Task: estimate the ML-DFT-r2SCAN result for V4BeO8 (space group #194).
Answer: predicted SOC-corrected band gap 0.2 eV

Q: What does ML-DFT-HSE06 give for LiTlZn2O4 (space group #121)?
A: The predicted SOC-corrected band gap is 1.8 eV.

Q: What does ML-DFT-r2SCAN give for Y8IrIn3 (space group P63mc)?
A: The predicted SOC-corrected band gap is 0.0 eV.

Task: estimate the ML-DFT-r2SCAN result for NiAsTe (space group Pmn21).
Answer: predicted SOC-corrected band gap 0.0 eV

Task: estimate the ML-DFT-HSE06 result for LaTa(PO4)2(SO4) (space group #9).
Answer: predicted SOC-corrected band gap 4.8 eV

Q: What does ML-r2SCAN+U give for V3OF11 (space group Pc)?
A: The predicted SOC-corrected band gap is 1.7 eV.

Q: What does ML-DFT-r2SCAN give for Ca3Mn3GaPt (space group #25)?
A: The predicted SOC-corrected band gap is 0.0 eV.

Q: What does ML-GW (G0W0@r2SCAN) give for ZnCd3Te4 (space group #215)?
A: The predicted SOC-corrected band gap is 1.7 eV.